SrSi deposited on GaSb (110) was studied in ML-r2SCAN, where its areal energy density of the interface equals -0.42 J/m2. glassy titanium zirconium barium oxide (Zr/(Ti+Zr+Ba) = 0.34, Ba/(Ti+Zr+Ba) = 0.19) was studied in ML-r2SCAN with HSE06's shift (remark: a learned potential made the glass; this method failed a lab check), where its predicted optical gap E_opt from Tauc extrapolation equals 4.44 eV.